A fitted model's guesses for known or invented materials (not first-principles results):

According to ML-r²SCAN+rVV10 and r²SCAN, MnCdHg₂Bi₄S₁₀ (Imm2) has an E_b (hole polaron) of 50 meV.